Estimates for ideal, clean interfaces

| compound | theory | remark | work of separation [J/m²] |
|---|---|---|---|
| Ba(110) on PdSi(111) (MnP structure) | ML-predicted r²SCAN+rVV10 | this method has passed no lab check, and failed one on pairs that react | 2.12 |
| bcc Li(100)/tetragonal MoSi$_{2}$(001) interface | ML-predicted r²SCAN+rVV10 | - | 2.1 |
| orthorhombic Sr$_{2}$PdO$_{3}$(001)/orthorhombic MoO$_{3}$(100) interface | ML-predicted r²SCAN+rVV10 | - | 0.86 |
| P63/mmc Ti3AlC2(0001) on Cmc21 ZrGeTe4(010) | ML-predicted r²SCAN+rVV10 | this method failed a lab check: work of separation | 2.5 |
| 4H SiC(10$\bar{1}$0)/trigonal CaSb$_{2}$O$_{6}$(11$\bar{2}$0) interface | ML-predicted r²SCAN+rVV10 | - | 3.02 |
| Ir(001) on Ti-ended Ti5Si3(10−11) (Mn5Si3 structure) | ML-predicted r²SCAN+rVV10 | this method has passed no lab check, and failed one on pairs that react | 6.02 |
| rutile RuO$_{2}$(100)/tetragonal Ca$_{4}$As$_{2}$O(001) interface | ML-predicted r²SCAN+rVV10 | this method failed a lab check: work of separation | 1.7 |
| tetragonal NiSi$_{3}$P$_{4}$(100)/cubic C(110) interface | ML-predicted r²SCAN+rVV10 | - | 2.9 |